Task: estimate the ML-r2SCAN with HSE06 band edges result for Sn on Sb's site in Hf2Pd2AlSb (I-42d) (in the growth that favours it most) (remark: further charges may be stable).
Answer: formation energy ΔE<sub>f</sub> with the Fermi level at the center of the bandgap 0.39 eV